# Estimates from a network trained on simulations for known or invented materials

According to ML-r²SCAN+rVV10, a NbSe2 contact to WS2 monolayer has an unrelaxed work of separation W_sep of 0.3 J/m^2.
According to ML-r²SCAN+rVV10, an Al(110) contact to PdSe2 monolayer has an unrelaxed work of separation W_sep of 2.0 J/m^2.
At the ML-r²SCAN+rVV10 level, a Sn(101) contact to BiOBr monolayer shows an unrelaxed work of separation W_sep of 0.3 J/m^2.
At the ML-r²SCAN+rVV10 level, a Rh(111) contact to PtTe2 monolayer shows an unrelaxed work of separation W_sep of 2.0 J/m^2.
At the ML-r²SCAN+rVV10 level, monolayer BiOBr on VTe2 shows an unrelaxed work of separation W_sep of 0.2 J/m^2.
At the ML-r²SCAN+rVV10 level, monolayer GaSe on Nb2CS2 shows an unrelaxed work of separation W_sep of 0.3 J/m^2.
At the ML-r²SCAN+rVV10 level, a ZrTe2 contact to GeS monolayer shows an unrelaxed work of separation W_sep of 0.3 J/m^2.
According to ML-r²SCAN+rVV10, an Au(110) contact to arsenene monolayer has an unrelaxed work of separation W_sep of 1.0 J/m^2.